Surrogate-model predictions

1. HfSiO4 [I41/amd], nearest-neighbor pair of phosphorus at a hafnium site and iron in place of one hafnium atom: surrogate HSE06 energy released by the reaction Fe_Hf(-2) + P_Hf(-3) → Fe_Hf–P_Hf(-5) -1.24 eV